Crystal & Space group & Functional & Estimated band gap [eV] \\
\hline
Cu$_{2}$Sb$_{2}$Te$_{2}$P & Pmm2 & ML-r2SCAN+rVV10 & 0.00 \\